Estimated by a model fitted to DFT

surrogate DFT-HSE06 run on BN [F-43m], Si_{B}-Hf_{B} pair finished: Eb for Hf_{B}′ + Si_{B}× -> (Hf_{B}-Si_{B})′ (positive = bound) = 1.64 eV
ML-predicted DFT-HSE06 run on monoclinic ZrO₂ [P2₁/c], Clᵢ-Ga_{O} pair (remark: shallow levels aren't counted) finished: (6+/5+) CTL below the CBM = 3.57 eV
estimated DFT-r2SCAN run on diamond-cubic Si [Fd-3m], Seᵢ migration, net charge 0 finished: migration barrier = 1.43 eV
ML-predicted DFT-HSE06 run on diamond-cubic Ge [Fd-3m], Nᵢ-Sn_{Ge} pair finished: Eb for Sn_{Ge}× + Nᵢ′ -> (Sn_{Ge}-Nᵢ)′ (positive = bound) = 0.08 eV
ML-DFT-r2SCAN run on cuprite Cu₂O [Pn-3m], Hfᵢ migration, net charge +4 finished: migration barrier = 1.07 eV
surrogate DFT-HSE06 run on InGaZnO₄ [P2/m], Hᵢ-Sc_{Ga} pair, atomically ordered alloy finished: Eb for Sc_{Ga}× + Hᵢ• -> (Sc_{Ga}-Hᵢ)• (positive = bound) = 0.16 eV
ML-estimated DFT-HSE06 run on periclase (MgO), Sr_{Mg}-Cu_{Mg} pair finished: Eb for Cu_{Mg}′ + Sr_{Mg}× -> (Cu_{Mg}-Sr_{Mg})′ (positive = bound) = 0.25 eV
ML-predicted DFT-HSE06 run on β-Si₃N₄ [P6₃/m], Oᵢ-Sc_{Si} pair (remark: shallow levels aren't counted) finished: (+/0) CTL above the VBM = 0.24 eV